In the case of Ni$_4$ScHf$_2$Sb$_4$, the room-temperature ML-estimated volume per atom is 18.9 Å³.
- PdSnMgSc (#216): ML-estimated atomic volume ~ 18.07 Å³